non-crystalline GeBON (27.1 at.% Ge, 9.5 at.% B, 53.2 at.% O and 10.1 at.% N)
functional: ML-r²SCAN+rVV10
remark: a learned potential made the glass
formation energy relative to the pure elements: -1.65 eV atom⁻¹

Ca2B2O5 (dicalcium diborate) (C2, no. 5), temperature: 300
functional: ML-r2SCAN meta-GGA
κL (avg., isotopically pure, 300 K, r2SCAN-BTE): 3.07 W/m-K

crystalline Cr3Hf gate on a-ZrO2, with 2 interfacial O atoms per nm²
functional: ML-r2SCAN meta-GGA
remark: a learned potential made the glass
unrelaxed Wad: 4.09 J m⁻²

I-42d MgGeP2(001) on P21/m ZrSe3(001)
functional: ML-r²SCAN+rVV10
remark: this method failed a lab check
work per unit area to separate the interface into two free surfaces: 0.50 J m⁻²

TiMoBi intermetallic (Cmcm, no. 63), (001) slab
functional: ML-r²SCAN+rVV10
workfunction: 4.25 eV

BSiSb (P4/nmm, no. 129), neutral B-site vacancy (V_B), under boron-rich conditions
functional: ML-r2SCAN meta-GGA
E_f: 1.72 eV

Ge3P30Pt8Au4 (R3m)
functional: ML-r2SCAN meta-GGA
bare plasma frequency ωpl: 1.20 eV

Mg3Al9In6P8Au2 (C2/m, no. 12)
functional: ML-r2SCAN meta-GGA
bare plasma frequency ωpl: 2.55 eV

β-AlGa0.5In0.5O3/β-Al1.25In0.25Ga0.5O3 heterojunction grown on β-Al0.25Ga1.75O3(001)
functional: an ML model of a dielectric-dependent hybrid with spin–orbit coupling
remark: this method failed a lab check
conduction band offset of the second layer with respect to the first layer: 0.56 eV

TmSi2O4I (P4/mmm, no. 123)
functional: ML-r2SCAN meta-GGA
static k value: 11.5

La2ZrO5 (Pnma)
functional: ML-r2SCAN meta-GGA
bulk modulus B: 135 GPa

Zr(0001)–BeO(10−10) interface
functional: ML-r²SCAN+rVV10 with HSE06 band edges
electron injection barrier: 4.61 eV

BaTa16Cd7O48 (Pnma)
functional: ML-r²SCANh
electronic dielectric constant: 4.61

Fr6Cr2Fe3I4F12 (R-3, no. 148)
functional: ML-HSE06 hybrid DFT
predicted bandgap: 2.80 eV

PbHo2Se4 (Pnma), (100) surface
functional: ML-RPBE
*OH adsorption energy ΔE from RPBE: 0.56 eV

amorphous Ta42Bi33Ti14Zn11 oxide
functional: ML-r²SCAN+rVV10
remark: a learned potential made the glass
formation energy relative to the pure elements: -2.50 eV atom⁻¹